Estimates, from a fitted model

# ML-estimated thermal conductivity [W/(cm K)]; ML-estimated volume per atom [Å³]
Mg2Ge0.92Si0.08 0.0445, 21.7
CdTa2S4 0.0460, 20.3
Sr0.4Fe0.001F2.6 0.0126, 15.19
KPrGe2O6 0.0225, 14.48
Sr2Ca2Hf2Nb2O13 0.0178, 13.09
Tl3NbTe4 0.00374, 34.2
magnesium germanium arsenide 0.084, 24.3
RbTl2S3 0.0054, 28.9